compound & symmetry & system & functional & defect formation enthalpy ΔHf [eV] \\
\hline
NTaO4 & C2/m, #12 & neutral vacant O site, O-rich & ML-DFT-r2SCAN & 2.13 \\